InGeTe homobilayer by ML-r2SCAN+rVV10 (remark: this method failed a lab check) -> separation work 0.253 J/m2
Ba3Se2S (space group Immm) by ML-r2SCAN+rVV10 -> electron effective mass 0.42 m_e
IrPtBi4 (space group P2/m) by ML-r2SCAN+rVV10 -> B_0 86 GPa
ZrAg2TeSeS (space group P-6), calculated at 300 K by ML-r2SCAN -> κ_lat without phonon-isotope scattering 0.95 W m-1 K-1
a-Ge0.38As0.06Se0.56 by ML-r2SCAN+D3 (remark: a learned potential made the glass) -> formation energy -0.15 eV/atom
a-Ge0.36As0.17Te0.35S0.12 by ML-r2SCAN with HSE06's shift (remark: a learned potential made the glass; this method failed a lab check) -> estimated Tauc gap 0.58 eV
PbTiO3/PbSn0.25Ti0.75O3 heterojunction, strained to AgTa0.25Sb0.75O3 (001) by an ML model of a dielectric-dependent hybrid + spin-orbit coupling (remark: this method failed a lab check) -> valence band offset (PbTiO3 relative to PbSn0.25Ti0.75O3) 0.09 eV
ZnCr2SnO6 (space group R3) by ML-r2SCAN+U -> hole eff. mass 5.2 m_e
TiB/Si(111) stack, with segregated In by ML-r2SCAN with HSE06 band edges (remark: this method failed a lab check) -> electron injection barrier 0.44 eV
Cr(110) on NbC(001) (rock salt structure) by ML-r2SCAN+rVV10 (remark: this method failed a lab check) -> work of interfacial separation per unit area 3.19 J/m2
Ba(110) on La2O3(0001) (A-type sesquioxide structure) by ML-r2SCAN+rVV10 with HSE06 band edges -> electron injection barrier 0.67 eV
a-Bi0.63Si0.2Ga0.11Al0.06O1.6 by ML-r2SCAN+rVV10 (remark: a learned potential made the glass) -> ρ 7.01 g cm⁻³